| Crystal | Space group | System | Method | Heat of solution from its element [eV] |
|---|---|---|---|---|
| alpha-elemental chromium | - | isolated Si solute atom | ML-DFT (r2SCAN) | -0.51 |
| As (arsenic) | No. 166 | isolated La solute atom | ML-r2SCAN+rVV10 | -1.12 |
| Ti (titanium) | No. 194 | isolated Ag solute atom | ML-DFT (r2SCAN) | 0.43 |
| Cu (copper) | No. 225 | isolated Nb solute atom | ML-DFT (r2SCAN) | 1.32 |